{"compound": "a-Si-K-B-O-N (cation ratio Si:K:B = 68:18:14, N/(N+O) = 0.34)", "method": "ML-r2SCAN+rVV10", "remark": "a learned potential made the glass", "tensile modulus [GPa]": 71}
{"compound": "orthorhombic ZrCrMn", "space_group": "Amm2", "method": "ML-r2SCAN meta-GGA", "ωp [eV]": 1.7}
{"compound": "hexagonal V5WN6", "space_group": "P-62m", "method": "ML-r2SCAN meta-GGA", "room-temperature resistivity [micro-ohm cm]": 10}
{"compound": "a-TaTeTiYOx (Ta:Te:Ti:Y = 46:27:16:11)", "method": "ML-r2SCAN+rVV10", "remark": "a learned potential made the glass", "tensile modulus [GPa]": 79}
{"compound": "tetragonal Na5WSbS8", "space_group": "I-4", "method": "ML-r2SCAN meta-GGA", "valence-band hole effective mass [m_e]": 3}
{"compound": "monoclinic Zn2Sn2AsP3", "space_group": "C2", "system": "(210) slab", "method": "ML-r2SCAN+rVV10", "γ_surf [J/m²]": 1.0}
{"compound": "orthorhombic Zr3Ga4C4", "space_group": "Immm", "method": "ML-r2SCAN meta-GGA", "bulk modulus B0 [GPa]": 161}
{"compound": "orthorhombic Fr2WO4", "space_group": "Pnma", "system": "neutral O vacancy, O-rich", "method": "ML-r2SCAN meta-GGA", "formation enthalpy [eV]": 5.1}
{"compound": "MgCoSn3", "space_group": "C2/m", "method": "ML-r2SCAN meta-GGA", "ωp [eV]": 3.3}
{"compound": "amorphous Al66As19Ta15 oxide", "method": "ML-r2SCAN meta-GGA", "remark": "a learned potential made the glass", "predicted band gap (tail states included) [eV]": 3.8}
{"compound": "Ag2ScPaSe4", "space_group": "P2/m", "method": "ML-r2SCAN+rVV10", "predicted band gap Eg [eV]": 0.0}
{"compound": "Pb (110)/ML Bi2Se3 contact", "method": "ML-r2SCAN+rVV10", "work of separation without relaxation [J/m²]": 0.5}
{"compound": "film of CrB on H-terminated diamond (110)", "method": "ML-r2SCAN meta-GGA", "interfacial energy γ [J/m²]": 2.6}
{"compound": "amorphous Ta66Al19Hf15 oxide", "method": "ML-r2SCAN meta-GGA", "remark": "a learned potential made the glass", "DC dielectric constant": 16}
{"compound": "monoclinic Ag2Ni3Mn3FeMg(PO4)6", "space_group": "C2", "method": "ML-r2SCAN+U", "bulk modulus B0 [GPa]": 132}
{"compound": "cubic SrS (100) on an α-ZnAl2S4 (100) substrate", "method": "ML-r2SCAN+rVV10", "remark": "this method failed a lab check", "work of interfacial separation [J/m²]": 0.5}